# Approximate values from a learned model

Compound, Space group, Functional, Predicted bandgap [eV]
tetragonal CoCuSi₂Y, I4₁/a, ML-GGA-PBEsol, 0.00